# Neural-network predictions for real and hypothetical materials (not calculations)

* Al2Ge2O7 [C2/m]: ML-r2SCAN refractive index 1.78
* ZnCr2S4 [Fd-3m]: ML-r2SCAN and HSE06 refractive index 2.73
* Ra4Ga6O12Se [I-43m]: ML-r2SCAN refractive index 1.82
* MgCoS2 [Pmm2]: ML-r2SCAN+rVV10 and PBEsol+U refractive index 2.49